* Pt₂InSb (space group Pmma): ML-r2SCAN Drude plasma energy ħΩ_p 5.7 eV
* Ca₂PdNi (space group P2₁/m): ML-r2SCAN Drude plasma energy ħΩ_p 2.6 eV